Estimates from a network trained on simulations for real and hypothetical materials (not simulated directly).

ML-r2SCAN meta-GGA run on BaSr4Ca8 (C2/m), (31-1) surface finished: Ead of H using r²SCAN = -0.82 eV
ML-r2SCAN meta-GGA run on (102)-oriented Mo3Ge2Si4 surface (P4/nmm) finished: Ead of F using r²SCAN = -1.20 eV
an ML model of the study of adsorption in HSE06 (starting from r2SCAN's structures) run on (10-10)-oriented MoO surface (P63mc) finished: DFT-HSE06 adsorption energy of atomic sulfur = -1.62 eV
ML-r2SCAN meta-GGA run on (112)-oriented Zr2TaNbGe2 surface (Immm) finished: ΔE_HCOO* (r2SCAN) = -3.75 eV
ML-r2SCAN meta-GGA run on (111)-oriented Sr2LiCa2CoO6 surface (C2) finished: Ead of O using r²SCAN = 1.56 eV
ML-RPBE run on (110)-oriented LiMgBi surface (F-43m) finished: RPBE Ead(OH) = -0.66 eV
ML-RPBE run on MnPt (Pm-3m), (110) surface finished: RPBE adsorption energy of H = -0.33 eV
ML-BEEF-vdW, on RPBE's structures run on (001)-oriented Sm3Ba surface (Pmmn) finished: S adsorption energy (BEEF-vdW) = -3.49 eV
ML-RPBE run on (010)-oriented NdCoN2 surface (Cc) finished: RPBE adsorption energy of O = -0.10 eV
an ML model of the study of adsorption in HSE06 (starting from r2SCAN's structures) run on (0001)-oriented H-phase Ti2CS surface finished: ΔE_ads(NH3) at the HSE06 level = -1.63 eV
ML-RPBE run on Hf3PdN (Cmcm), (130) surface finished: RPBE adsorption energy of H = -0.97 eV
ML-RPBE run on AuB4 (I4/m), (121) surface finished: RPBE adsorption energy of C = 2.62 eV
ML-RPBE run on (10-1)-oriented V2FeGe surface (P21/m) finished: RPBE adsorption energy of N = -1.26 eV
ML-RPBE run on Ag2WO4 (Fd-3m), (100) surface finished: RPBE adsorption energy of H = 0.40 eV
an ML model of the study of adsorption in HSE06 (starting from r2SCAN's structures) run on (10-11)-oriented CuBi surface (P63/mmc) finished: DFT-HSE06 adsorption energy of atomic nitrogen = 1.89 eV
ML-RPBE run on NbGe2 (P6222), (11-21) surface finished: RPBE adsorption energy of O = -0.83 eV
ML-BEEF-vdW, on RPBE's structures run on PrNiZn (P-62m), (10-10) surface finished: OOH adsorption energy (BEEF-vdW) = 1.63 eV
an ML model of the study of adsorption in HSE06 (starting from r2SCAN's structures) run on (40-1)-oriented Fe13Ga9 surface (C2/m) finished: DFT-HSE06 adsorption energy of atomic hydrogen = -0.87 eV
an ML model of the study of adsorption in HSE06+D4 (starting from r2SCAN's structures) run on (001)-oriented Pd3PtSb surface (C2/m) finished: E_ads of CH3 (HSE06+D4) = 0.68 eV
ML-RPBE run on Sr2Pr3Ga11Sn (R-3m), (0001) surface finished: RPBE adsorption energy of N = -0.05 eV
ML-r2SCAN meta-GGA run on (100)-oriented CdTe surface (F-43m) finished: ΔE_COOH* (r2SCAN) = 0.61 eV
ML-RPBE run on (11-21)-oriented YMgIn surface (P-62m) finished: RPBE adsorption energy of N = -1.61 eV
ML-RPBE run on Ta3S4 (P63/m), (11-20) surface finished: RPBE adsorption energy of H = -0.64 eV
ML-r2SCAN meta-GGA run on (110)-oriented Lu2S3 surface (P-4) finished: ΔE_CO* (r2SCAN) = -0.75 eV
an ML model of the study of adsorption in HSE06+D4 (starting from r2SCAN's structures) run on (100)-oriented Au8SbAs2 surface (C2/m) finished: S adsorption energy (HSE06+D4) = -0.29 eV
ML-RPBE run on OsFe2P3 (Cmmm), (130) surface finished: RPBE Ead(OH) = -0.22 eV
ML-r2SCAN meta-GGA run on (100)-oriented LiGe3P3 surface (Pbam) finished: ΔE_OH* (r2SCAN) = 0.15 eV
ML-RPBE run on ScZn4Cu2Pd2 (I4mm), (001) surface finished: RPBE adsorption energy of H = 0.05 eV
an ML model of the study of adsorption in HSE06 (starting from r2SCAN's structures) run on (112)-oriented Mg5Pt2Ir surface (I4/mcm) finished: ΔE_ads(NH3) at the HSE06 level = -0.87 eV
ML-RPBE run on (310)-oriented Cu2AgAu2Zn2 surface (C2/m) finished: RPBE adsorption energy of H = 0.14 eV
an ML model of the study of adsorption in HSE06 (starting from r2SCAN+rVV10's structures) run on RbTaI6 (C2/c), (100) surface finished: ΔE_ads(CO) at the HSE06 level = -0.05 eV
an ML model of the study of adsorption in HSE06 (starting from r2SCAN's structures) run on (110)-oriented Pd2AlB surface (C2221) finished: ΔE_ads(CO) at the HSE06 level = -0.98 eV